Surrogate-model predictions

Q: What does estimated r2SCAN+rVV10 give for LaMg(100)/Hf5Ge3(0001)?
A: The work of separation W_sep is 2.33 J m⁻².

Task: estimate the estimated r2SCAN+rVV10 result for WSi2(101)/ThGe(100).
Answer: work of separation W_sep 2.5 J m⁻²

Task: estimate the estimated r2SCAN+rVV10 result for PbSb2O6(10-12)/Rb3AuO(100).
Answer: work of separation W_sep 1.29 J m⁻²

Task: estimate the estimated r2SCAN+rVV10 result for P63/mmc Er(10-10) on P6/mmm YCu5(0001).
Answer: work of separation W_sep 3.09 J m⁻²

Task: estimate the estimated r2SCAN+rVV10 result for I4/mmm NbGa3(001) on Fd-3m YPt2(111).
Answer: work of separation W_sep 3.33 J m⁻²

Task: estimate the estimated r2SCAN+rVV10 result for Ta2B(101)/BaF2(111) (remark: this method failed a lab check: work of separation).
Answer: work of separation W_sep 1.16 J m⁻²

Task: estimate the estimated r2SCAN+rVV10 result for YbIn(110)/PdHg(110).
Answer: work of separation W_sep 2.15 J m⁻²

Q: What does estimated r2SCAN+rVV10 give for Fm-3m Al(100) on I4/mmm Ba2HfS4(001) (remark: this method failed a lab check: work of separation)?
A: The work of separation W_sep is 0.66 J m⁻².

Q: What does estimated r2SCAN+rVV10 give for CrB(010)/BiOCl(001) (remark: this method failed a lab check: work of separation)?
A: The work of separation W_sep is 0.92 J m⁻².

Q: What does estimated r2SCAN+rVV10 give for Pt(100)/V6Si5(010)?
A: The work of separation W_sep is 5.44 J m⁻².

Q: What does estimated r2SCAN+rVV10 give for Cmcm ScGe(010) on R-3 Pd20Te7(01-12)?
A: The work of separation W_sep is 2.56 J m⁻².

Q: What does estimated r2SCAN+rVV10 give for V6Si5(110)/TiTc(100)?
A: The work of separation W_sep is 5.16 J m⁻².

Task: estimate the estimated r2SCAN+rVV10 result for Nb2AlC(0001)/rhombohedral LaAlO3(01-12) (remark: this method failed a lab check: work of separation).
Answer: work of separation W_sep 1.73 J m⁻²

Task: estimate the estimated r2SCAN+rVV10 result for P42/mnm TaO2(100) on P6222 NbGe2(0001).
Answer: work of separation W_sep 1.56 J m⁻²

Task: estimate the estimated r2SCAN+rVV10 result for Pnma NiGe(001) on Cmcm ZrGe2(021).
Answer: work of separation W_sep 1.92 J m⁻²

Task: estimate the estimated r2SCAN+rVV10 result for AgInSe2(101)/CaTe(100).
Answer: work of separation W_sep 0.38 J m⁻²

Q: What does estimated r2SCAN+rVV10 give for ScSi(010)/Ta(110)?
A: The work of separation W_sep is 3.18 J m⁻².

Task: estimate the estimated r2SCAN+rVV10 result for Pm-3m CsHgF3(110) on Cc Ga2Se3(010).
Answer: work of separation W_sep 0.81 J m⁻²

Q: What does estimated r2SCAN+rVV10 give for YSb(100)/BaO2(001) (remark: this method failed a lab check: work of separation)?
A: The work of separation W_sep is 0.73 J m⁻².

Task: estimate the estimated r2SCAN+rVV10 result for W2C(111)/TaP(103).
Answer: work of separation W_sep 3.5 J m⁻²

Task: estimate the estimated r2SCAN+rVV10 result for MgCN2(11-20)/BP(110).
Answer: work of separation W_sep 0.66 J m⁻²

Task: estimate the estimated r2SCAN+rVV10 result for P63/mmc Ta2GaC(0001) on P6/mmm CoSn(10-10).
Answer: work of separation W_sep 4.45 J m⁻²

Task: estimate the estimated r2SCAN+rVV10 result for BAs(110)/ScAlN2(010) [wurtzite (10-10)].
Answer: work of separation W_sep 2.91 J m⁻²

Q: What does estimated r2SCAN+rVV10 give for KCl(100)/Na2Te(111)?
A: The work of separation W_sep is 0.31 J m⁻².